Neural-network predictions for real and hypothetical materials (not simulated directly):

ML-DFT (r2SCAN) run on Na3Cd2Cl7 (Cmc21), (100) surface finished: E_vac − E_VBM = 7.3 eV
ML-r2SCAN+rVV10 run on Ba₅Al₂S₈(311) surface (Cmce) finished: E_vac − E_VBM = 4.4 eV